# Neural-network predictions for materials that may not exist

| Formula | Theory | Remark | n-type Schottky barrier [eV] |
|---|---|---|---|
| monolayer ZrNCl on Ag(100) | ML-r2SCAN+rVV10 with HSE06 band edges | this method failed a lab check | 0.1 |
| AuAl₂ (111)/monolayer PdS₂ | ML-r2SCAN+rVV10 with HSE06 band edges | this method failed a lab check | 0.7 |
| Ni (111)/monolayer PdSe₂ | ML-r2SCAN+rVV10 with HSE06 band edges | this method failed a lab check | 1.0 |
| Ag (111)/monolayer HfS₂ | ML-r2SCAN+rVV10 with HSE06 band edges | this method failed a lab check | 0.2 |
| Nb₂CS₂/monolayer PtSe₂ | ML-r2SCAN+rVV10 with HSE06 band edges | this method failed a lab check | 1.4 |
| VTe₂/monolayer PtSe₂ | ML-r2SCAN+rVV10 with HSE06 band edges | this method failed a lab check | 0.8 |
| Ru (101̄1)/monolayer antimonene | ML-r2SCAN+rVV10 with HSE06 band edges | this method failed a lab check | 1.0 |
| V (110)/monolayer TiS₃ | ML-r2SCAN+rVV10 with HSE06 band edges | this method failed a lab check | -0.1 |